Neural-network predictions for materials that may not exist:

With ML-r2SCAN, we obtain for BaHg₂Ga (Pnma, No. 62) a wavelength of the dip in R(λ) of 564 nm.
With ML-r2SCAN, we obtain for ordered TiSi₁.₅Sn₀.₅ (Cm, No. 8) a wavelength of the dip in R(λ) of 518 nm.
Calculations on Sc₆CoGe₂ (P6̄2m, No. 189) with ML-r2SCAN yield a wavelength of the dip in R(λ) of 525 nm.
Calculations on La6NiSb2 (R3m) with ML-r2SCAN yield a wavelength of the dip in R(λ) of 495 nm.
With ML-r2SCAN, we obtain for MgHfRhPt (F-43m) a wavelength of the dip in R(λ) of 495 nm.
Calculations on YIn₂ (Fd3̄m, No. 227) with ML-r2SCAN yield a wavelength of the dip in R(λ) of 484 nm.
Calculations on Ti5Fe3Ni9Ag3 (P-3m1) with ML-r2SCAN yield a wavelength of the dip in R(λ) of 514 nm.
Calculations on Co₁₂Cu₃NiP₁₆ (P3, No. 143) with ML-r2SCAN yield a wavelength of the dip in R(λ) of 492 nm.
Calculations on SrCuZnCr (R3m, No. 160) with ML-r2SCAN yield a wavelength of the dip in R(λ) of 482 nm.
With ML-r2SCAN, we obtain for Ag3ZnGa (C2/m) a wavelength of the dip in R(λ) of 558 nm.
With ML-r2SCAN, we obtain for Mg₅PdSn₂Ga₂ (P4/mbm, No. 127) a wavelength of the dip in R(λ) of 456 nm.
Calculations on KLiMg16Ag4 (Cm) with ML-r2SCAN yield a wavelength of the dip in R(λ) of 640 nm.
With ML-r2SCAN, we obtain for La₇Sc₂In₂Sn₃Ir₆ (Pmma, No. 51) a wavelength of the dip in R(λ) of 528 nm.
With ML-r2SCAN, we obtain for Hf₆Ru₅Mn (Immm, No. 71) a wavelength of the dip in R(λ) of 453 nm.
Calculations on Au3SnY2 (Cmcm) with ML-r2SCAN+rVV10 yield a wavelength of the dip in R(λ) of 524 nm.
Calculations on ZrZn3Ga2Pt5 (F-43m) with ML-r2SCAN yield a wavelength of the dip in R(λ) of 524 nm.
Calculations on Hf₁₂Cu₈PdPt₃ (Cmcm, No. 63) with ML-r2SCAN yield a wavelength of the dip in R(λ) of 413 nm.
With ML-r2SCAN+rVV10, we obtain for Ac₂Sc₂AuC₂S (R3m, No. 160) a wavelength of the dip in R(λ) of 541 nm.
With ML-r2SCAN+rVV10, we obtain for PdBi (P63/mmc) a wavelength of the dip in R(λ) of 464 nm.
With ML-r2SCAN, we obtain for EuGa₂Al₂ (I4/mmm, No. 139) a wavelength of the dip in R(λ) of 617 nm.
Calculations on Rh₃ZrCu₂ (P4mm, No. 99) with ML-r2SCAN yield a wavelength of the dip in R(λ) of 510 nm.
With ML-r2SCAN, we obtain for Sr3MnIn3Ge2 (P-62m) a wavelength of the dip in R(λ) of 504 nm.
With ML-r2SCAN, we obtain for Sr₂La₄PdPt (Cmcm, No. 63) a wavelength of the dip in R(λ) of 417 nm.
Calculations on CaAl₁₆Zn₁₂Ga₃Pt₄ (I4mm, No. 107) with ML-r2SCAN yield a wavelength of the dip in R(λ) of 583 nm.